Predictions of a model fitted to DFT for known or invented materials (not first-principles results).

We ran ML-DFT-r2SCAN on Mn2GeO5 [R-3m] and found that its ΔEf is -1.89 eV/atom.
We ran ML-DFT-r2SCAN on LiBe4H5(BH4)4 [I-4] and found that its effective hole mass is 5.0 m₀.
We ran ML-HSE06 with spin–orbit coupling on the CdSTe (Te fraction 0.0625)/InAlP (In fraction 0.375) heterojunction (substrate: In0.1875Al0.8125As(001)) (remark: this method failed a lab check) and found that its CBO (In0.375Al0.625P relative to CdS0.9375Te0.0625) is 0.68 eV.
We ran ML-r2SCAN+rVV10 on Y8BSe4S3 [R-3m] and found that its plasma energy is 3.31 eV.
We ran ML-r2SCAN+rVV10 with HSE06 band edges on LaGaO3(120) (orthorhombic perovskite type) with an AgMg(110) overlayer and found that its Schottky barrier height for electrons is 1.90 eV.
We ran ML-DFT-r2SCAN on Ba3Ca11Ti2N7 [Pnma] and found that its shear modulus μ is 14.9 GPa.
When Mg2Al9CuSiNi3 [Amm2] is calculated with ML-DFT-r2SCAN, the predicted band gap is 0.00 eV.
We ran ML-DFT-r2SCAN on La4SrSn3 [I4/mcm] and found that its plasma energy is 1.45 eV.
When a Pnma Co2Si(101) contact on P63/mmc MoS2(0001) is calculated with ML-r2SCAN+rVV10 with HSE06 band edges (remark: this method failed a lab check), the Schottky barrier height for electrons is 0.65 eV.
When LiCu2TaP4 [P-42m] is calculated with ML-DFT-r2SCAN, the high-frequency dielectric constant is 10.2.
When Sb2S3 [P-1] is calculated with ML-DFT-r2SCAN, the high-frequency dielectric constant is 6.54.
When MgZrZn2 [P4/mmm] is calculated with ML-DFT-HSE06, the predicted band gap is 0.00 eV.